# Values estimated by a neural network for possibly hypothetical materials (not calculations)

| crystal | symmetry | functional | electrical resistivity at 300 K [uOhm cm] |
|---|---|---|---|
| Sc6GaBi2 | P-62m | ML-r²SCAN | 89 |
| CaInGe | C2/m | ML-r²SCAN | 51 |
| LuMg2In | P41212 | ML-r²SCAN | 20.0 |
| Mg3ScSi3GePt4 | C2 | ML-r²SCAN | 27.4 |
| W7Ge | Fm-3m | ML-PBEsol | 18.7 |
| CaLaMg4 | Imm2 | ML-r²SCAN | 48 |
| Mg5Sb4S | I4/m | ML-r²SCAN | 47 |
| Mg4NiCu | P4/mcc | ML-r²SCAN | 8.3 |
| PdAlTe4 | C2/m | ML-PBEsol + SOC | 41.8 |
| UGa2 | I4/mmm | ML-PBEsol + SOC | 52 |
| VNi2TeSe | Pnma | ML-r²SCAN | 99 |
| Co3Ni2Pt2 | C2/m | ML-r²SCAN | 5.7 |
| CrMnAs2 | Cm | ML-r²SCAN | 51 |
| V3Fe4Al | P63/m | ML-r²SCAN | 49 |
| Sc6Ti20WC26 | Fm-3m | ML-r²SCAN | 20.6 |
| Th5TaTiC6 | R-3m | ML-r²SCAN | 63 |
| Ti3NiN4 | Pm-3m | ML-PBEsol + SOC | 38.0 |
| TaAl12 | P63/m | ML-PBEsol | 18.6 |
| V2WTe6 | C2/m | ML-r²SCAN | 174 |
| Y4Cu3AgGe6 | Cmcm | ML-r²SCAN | 40.1 |
| BiIn2MoO8 | Cmmm | ML-r²SCAN | 37.3 |
| Y6Ga10Fe3MoRh8 | P4/mmm | ML-r²SCAN | 67 |
| ordered Sn0.25Ge0.25Si0.5 | P-1 | ML-r²SCAN | 34.1 |
| Ca6Co9AgPt8 | P42/mmc | ML-r²SCAN | 22.8 |